Crystal; Space group; Case; Theory; Remark; Result
Ca4Zn2Ni9Ge8; Cc; -; ML-r2SCAN meta-GGA; -; estimated band gap Eg 0.0 eV
Pd3Tl2; P6_3/mmc; (10-11) surface plane; ML-r2SCAN meta-GGA; -; specific surface energy 1.0 J m⁻²
Cu host with F solute at T = 850 K; -; -; ML-r2SCAN meta-GGA; -; Gibbs free energy of grain boundary segregation -0.9 eV
calcium ruthenium trioxide; P2_1; -; ML-r2SCAN meta-GGA; without LO-TO splitting; highest-frequency Γ mode without LO–TO splitting 684 cm-1
Zr2Pt2In; P4/mbm; -; ML-r2SCAN meta-GGA; -; bare plasma frequency ωpl 4.1 eV
La6Sb3AsP2; C2/m; -; ML-r²SCAN+rVV10; -; estimated band gap Eg 0.0 eV
cubic YZn(100) on top of trigonal HfSe2(0001); -; -; ML-r²SCAN+rVV10; this method failed a lab check; work of separation 1.8 J m⁻²
non-crystalline InWSiGaOx (In:W:Si:Ga = 65:18:8:9); -; -; ML-r²SCAN with HSE06's shift; "a learned potential made the glass; this method failed a lab check"; estimated Tauc band gap 3.5 eV
PtMnS4; P2/m; -; ML-HSE06 hybrid DFT; -; estimated band gap Eg 0.8 eV
NaCa2AcS4; P2/m; -; ML-HSEsol; -; estimated band gap Eg 3.1 eV
CdPa2PuO8; P6_3mc; -; ML-G0W0 with spin-orbit coupling; -; estimated band gap Eg 2.7 eV
non-crystalline Si-Ti-O-N (cation ratio Si:Ti = 75:25, N/(N+O) = 0.48); -; -; ML-r2SCAN meta-GGA; a learned potential made the glass; ε(0) 10
amorphous Si83La12Sc5 oxynitride with 34% N; -; -; ML-r2SCAN meta-GGA; a learned potential made the glass; energy of formation per atom -2.3 eV/atom
CaNiAgIn; R3m; -; ML-r2SCAN meta-GGA; -; heat of formation -0.2 eV/atom
Ni3Te3Rh4Ir2O18; P3; -; ML-r²SCAN+U; without LO-TO splitting; highest-frequency Γ mode without LO–TO splitting 718 cm-1
Rb2Mg3S4; Ibam; -; ML-r²SCAN+rVV10; -; effective mass (holes) 2.2 m0